Surrogate-model predictions

Calculations on GaS (0001) with an InSb (111)A overlayer with ML-predicted r2SCAN+rVV10 yield a work of separation W_sep of 0.2 J/m². With ML-predicted r2SCAN+rVV10, we obtain for Lu₂O₃ (100) with a BaSe (100) overlayer a work of separation W_sep of 1.1 J/m². With ML-predicted r2SCAN+rVV10, we obtain for ZnSiN₂ (010) with a MnS (100) overlayer a work of separation W_sep of 1.8 J/m². Calculations on P63/mmc Nb2GaC(0001) on P63mc CdSe(0001)B with ML-predicted r2SCAN+rVV10 (remark: this method failed a lab check: work of separation) yield a work of separation W_sep of 3.2 J/m². With ML-predicted r2SCAN+rVV10, we obtain for CuGaS₂ (103) with a Mn₂Au (001) overlayer (remark: this method failed a lab check: work of separation) a work of separation W_sep of 2.2 J/m². Calculations on SrGeTeO₆ (0001) with a Be (0001) overlayer with ML-predicted r2SCAN+rVV10 (remark: this method failed a lab check: work of separation) yield a work of separation W_sep of 0.5 J/m². Calculations on CaAg (001) with a Pd (111) overlayer with ML-predicted r2SCAN+rVV10 yield a work of separation W_sep of 3.1 J/m². With ML-predicted r2SCAN+rVV10, we obtain for NdCd (100) with a V₃Si (100) overlayer a work of separation W_sep of 3 J/m². With ML-predicted r2SCAN+rVV10, we obtain for Nb (110) with a PdAs₂ (100) overlayer a work of separation W_sep of 3.5 J/m². Calculations on Fm-3m Cs2PbCl6(111) on P63/m Si3N4(0001) with ML-predicted r2SCAN+rVV10 yield a work of separation W_sep of 1.4 J/m². Calculations on Cs₂SnCl₆ (100) with a TmTl (100) overlayer with ML-predicted r2SCAN+rVV10 (remark: this method failed a lab check: work of separation) yield a work of separation W_sep of 1.3 J/m². Calculations on Mo₅Si₃ (110) with a MoC (101̄0) overlayer with ML-predicted r2SCAN+rVV10 yield a work of separation W_sep of 4.8 J/m². With ML-predicted r2SCAN+rVV10, we obtain for F-43m ZnS(110) on P21/c Sr2B2O5(001) a work of separation W_sep of 1.1 J/m². With ML-predicted r2SCAN+rVV10, we obtain for P4/nmm CaHI(001) on Pm-3m KTaO3(100) a work of separation W_sep of 0.2 J/m². With ML-predicted r2SCAN+rVV10, we obtain for Fm-3m TaC(100) on Pm-3m TmIn3(110) a work of separation W_sep of 1.7 J/m². With ML-predicted r2SCAN+rVV10, we obtain for BaPdS₂ (110) with a Ba₂ZnSb₂ (011) overlayer a work of separation W_sep of 0.7 J/m². With ML-predicted r2SCAN+rVV10, we obtain for TaN (101̄0) [P6̄m2] with a ZrS (001) overlayer a work of separation W_sep of 1.7 J/m². Calculations on Nb₃S₄ (112̄0) with an Yb (111) overlayer with ML-predicted r2SCAN+rVV10 yield a work of separation W_sep of 1.8 J/m². Calculations on the Na (110)/rutile-structured SnO₂ (100) interface with ML-predicted r2SCAN+rVV10 (remark: this method failed a lab check: a work of adhesion's change between two substrates) yield a work of separation W_sep of 1.6 J/m². Calculations on Mn₂Au (103) with a Zr₂Si (001) overlayer with ML-predicted r2SCAN+rVV10 yield a work of separation W_sep of 3 J/m². With ML-predicted r2SCAN+rVV10, we obtain for P63/mmc Cd(0001) on P-3c1 Mg4Ta2O9(0001) (remark: this method failed a lab check: work of separation) a work of separation W_sep of 0.6 J/m². With ML-predicted r2SCAN+rVV10, we obtain for Fm-3m NaF(100) on I4/mmm Cs2HgO2(001) a work of separation W_sep of 0.3 J/m². Calculations on orthorhombic SrZrO₃ (101) with a Pd (100) overlayer with ML-predicted r2SCAN+rVV10 (remark: this method failed a lab check: work of separation) yield a work of separation W_sep of 1.5 J/m². With ML-predicted r2SCAN+rVV10, we obtain for CuGaS₂ (110) with a Cu₃TaS₄ (110) overlayer a work of separation W_sep of 0.8 J/m². Calculations on Cu₂GeSe₃ (010) with a GdScO₃ (100) overlayer with ML-predicted r2SCAN+rVV10 yield a work of separation W_sep of 1.1 J/m². Calculations on YIr₂ (100) with a ScB₂ (112̄0) overlayer with ML-predicted r2SCAN+rVV10 yield a work of separation W_sep of 4.5 J/m². With ML-predicted r2SCAN+rVV10, we obtain for Tm₂O₂S (0001) with a TiSi (110) overlayer (remark: this method failed a lab check: work of separation) a work of separation W_sep of 1.5 J/m². Calculations on ZnSiN₂ (010) with a triclinic HfZrO₄ (001) [baddeleyite (001)] overlayer with ML-predicted r2SCAN+rVV10 yield a work of separation W_sep of 3.2 J/m². With ML-predicted r2SCAN+rVV10, we obtain for the Os (0001)/zabuyelite-structured Li₂CO₃ (001) interface (remark: this method failed a lab check: a work of adhesion's change between two substrates) a work of separation W_sep of 0.5 J/m². With ML-predicted r2SCAN+rVV10, we obtain for PtO₂ (100) with an YH₂ (111) overlayer (remark: this method failed a lab check: work of separation) a work of separation W_sep of 4.8 J/m². With ML-predicted r2SCAN+rVV10, we obtain for Fm-3m Rb2O(111) on R-3m AgScO2(0001) a work of separation W_sep of 1.7 J/m². With ML-predicted r2SCAN+rVV10, we obtain for Pm-3m RuAl(111) on R-3c Al2O3(0001) (remark: this method failed a lab check: work of separation) a work of separation W_sep of 1.7 J/m².